Surrogate-model predictions

| Compound | Functional | Remark | Work of separation [J m-2] |
|---|---|---|---|
| TiSi<sub>2</sub>(111) (Fddd) deposited on SrTiO<sub>3</sub>(100) | ML-predicted r2SCAN+rVV10 | this method failed a lab check: work of separation | 1.16 |
| PdSi(011) deposited on Th<sub>3</sub>N<sub>4</sub>(0001) | ML-predicted r2SCAN+rVV10 | this method failed a lab check: work of separation | 2.05 |
| HfB<sub>2</sub>(11-20) deposited on NbIr<sub>3</sub>(100) | ML-predicted r2SCAN+rVV10 | - | 5 |
| Pt<sub>3</sub>Sn(111)/Nb<sub>2</sub>C(01−12) (anti-CdI2 type) stack | ML-predicted r2SCAN+rVV10 | this method has passed no lab check, and failed one on pairs that react | 3.79 |
| Fm-3m Ir(111) on Pnma Sr2Si(001) | ML-predicted r2SCAN+rVV10 | this method failed a lab check: work of separation | 2.98 |
| Ti<sub>4</sub>O<sub>5</sub>(100) deposited on In(101) | ML-predicted r2SCAN+rVV10 | - | 1.51 |
| LaSe(100) deposited on CdSiAs<sub>2</sub>(110) | ML-predicted r2SCAN+rVV10 | this method failed a lab check: work of separation | 1.35 |
| Ru<sub>7</sub>B<sub>3</sub>(10-10) deposited on MoC(10-10) | ML-predicted r2SCAN+rVV10 | - | 4.76 |
| Pd<sub>3</sub>Sn(111) deposited on SnO<sub>2</sub>(101) | ML-predicted r2SCAN+rVV10 | this method failed a lab check: work of separation | 1.64 |
| Pnma MoGe2(001) on Cmce Ga(111) | ML-predicted r2SCAN+rVV10 | - | 2.69 |
| Pm-3m SrHg(110) on C2/m Pt3Si(11-1) | ML-predicted r2SCAN+rVV10 | - | 2.55 |
| PaIr<sub>3</sub>(111) deposited on SrMg(100) | ML-predicted r2SCAN+rVV10 | - | 2.94 |
| I4/mmm Gd2BiO2(001) on R32 Ni3Se2(10-11) | ML-predicted r2SCAN+rVV10 | - | 2.23 |
| NiSi(011) deposited on ZrH<sub>2</sub>(101) | ML-predicted r2SCAN+rVV10 | - | 2.44 |
| AlGaAs<sub>2</sub>(100) [zincblende (110)] deposited on Ag<sub>2</sub>O(110) | ML-predicted r2SCAN+rVV10 | - | 2.09 |
| Fd-3m C(110) on F-43m SiC(110) | ML-predicted r2SCAN+rVV10 | - | 4.12 |
| TiRe(100) deposited on Si<sub>3</sub>Ge(112) [diamond structure (110)] | ML-predicted r2SCAN+rVV10 | this method failed a lab check: work of separation | 5.48 |
| AgBr(100) deposited on SrZn<sub>2</sub>P<sub>2</sub>(10-11) | ML-predicted r2SCAN+rVV10 | - | 0.88 |
| SrHg(111) deposited on ThRh<sub>3</sub>(100) | ML-predicted r2SCAN+rVV10 | - | 2.8 |
| R-3m Bi(01-12) on Pa-3 MgSe2(100) | ML-predicted r2SCAN+rVV10 | this method failed a lab check: work of separation | 0.4 |
| Hf(10-11) deposited on Ti<sub>3</sub>Al(0001) | ML-predicted r2SCAN+rVV10 | - | 3.78 |
| NbP(101) deposited on HfTe<sub>2</sub>(0001) | ML-predicted r2SCAN+rVV10 | - | 0.55 |
| FeNi<sub>3</sub>(100) deposited on NiAs(10-11) | ML-predicted r2SCAN+rVV10 | - | 3.72 |
| PrMg(100) deposited on Si(110) | ML-predicted r2SCAN+rVV10 | this method failed a lab check: work of separation | 2.76 |